Machine-learning estimates, not calculations

{"formula": "zincblende Si₀.₅Ge₀.₅", "sg": "F-43m", "case": "defect pair of B at the Ge position and vanadium at an interstitial site, alloy in an ordered configuration", "xc": "ML-estimated hybrid DFT (HSE06)", "binding energy (positive if they attract) (B_Ge(-1) + vanadium_i(+1) → B_Ge–vanadium_i(0)) [eV]": 0.52}
{"formula": "bixbyite In₂O₃", "case": "Be_In-Mn_In complex", "xc": "ML-predicted hybrid DFT (HSE06)", "remark": "shallow levels aren't counted", "transition level below conduction band (0/-1) [eV]": 0.65}
{"formula": "zinc-blende AlAs", "sg": "F-43m", "case": "La on Al's site next to interstitial H", "xc": "surrogate hybrid DFT (HSE06)", "remark": "shallow levels aren't counted", "transition level above valence band (+1/-1) [eV]": 1.12}
{"formula": "wurtzite GaN", "sg": "P63mc", "case": "Al on Ga's site next to interstitial Co", "xc": "ML-predicted hybrid DFT (HSE06)", "binding energy (positive if they attract) (Al_Ga(0) + Co_i(+2) → Al_Ga–Co_i(+2)) [eV]": -0.01}
{"formula": "rhombohedral LaAlO₃", "sg": "R-3c", "case": "B_Al-Cd_La complex", "xc": "estimated hybrid DFT (HSE06)", "binding energy (positive if they attract) (Fermi level at mid-gap) [eV]": 0.19}
{"formula": "diamond-cubic Ge", "sg": "Fd-3m", "case": "Bi_Ge-V_Ge complex", "xc": "ML-predicted hybrid DFT (HSE06)", "binding energy (positive if they attract) (Bi_Ge(+1) + v_Ge(-4) → Bi_Ge–v_Ge(-3)) [eV]": 1.75}
{"formula": "monoclinic HfO2", "sg": "P21/c", "case": "Lu on Hf's site next to a vacancy of Hf", "xc": "ML-estimated hybrid DFT (HSE06)", "remark": "shallow levels aren't counted", "transition level above valence band (0/-1) [eV]": 1.1}
{"formula": "beta-Ga2O3", "sg": "C2/m", "case": "Se on O's site next to interstitial Cl", "xc": "ML-estimated hybrid DFT (HSE06)", "remark": "shallow levels aren't counted", "transition level above valence band (+5/+3) [eV]": 0.43}